{"compound": "Mg7Sb8O22(O2)", "space_group": "C2/m", "system": "(010) surface", "method": "ML-DFT-r2SCAN", "surface energy [J/m2]": 0.88}
{"compound": "BaIrAgGe", "space_group": "P4/nmm", "system": "(101) surface", "method": "ML-DFT-PBEsol", "surface energy [J/m2]": 0.86}
{"compound": "ErMgPd", "space_group": "P-62m", "system": "(0001) surface", "method": "ML-DFT-r2SCAN", "surface energy [J/m2]": 1.17}
{"compound": "Rb2SbBr6", "space_group": "Fm-3m", "system": "(331) surface", "method": "ML-DFT-r2SCAN", "surface energy [J/m2]": 0.08}
{"compound": "Ba2Ag5Sn3", "space_group": "P4mm", "system": "(110) surface", "method": "ML-r²SCAN+rVV10", "surface energy [J/m2]": 0.82}
{"compound": "Mg3MoN4", "space_group": "P2_1/m", "system": "(111) surface", "method": "ML-DFT-r2SCAN", "surface energy [J/m2]": 1.13}
{"compound": "Nb3N", "space_group": "Pmmn", "system": "(100) surface", "method": "ML-DFT-r2SCAN", "surface energy [J/m2]": 2.40}
{"compound": "Tm3Rh4Cd", "space_group": "R-3m", "system": "(0001) surface", "method": "ML-DFT-r2SCAN", "surface energy [J/m2]": 1.68}
{"compound": "Ba3Y2", "space_group": "P4_32_12", "system": "(102) surface", "method": "ML-r²SCAN+rVV10", "surface energy [J/m2]": 0.53}
{"compound": "Pm2Au", "space_group": "P4/mmm", "system": "(110) surface", "method": "ML-DFT-r2SCAN", "surface energy [J/m2]": 0.94}
{"compound": "BaSrYTaO6", "space_group": "R3", "system": "(0001) surface", "method": "ML-DFT-r2SCAN", "surface energy [J/m2]": 1.31}
{"compound": "Mg4PdMn3O8", "space_group": "C222", "system": "(011) surface", "method": "ML-r²SCAN+U", "surface energy [J/m2]": 1.22}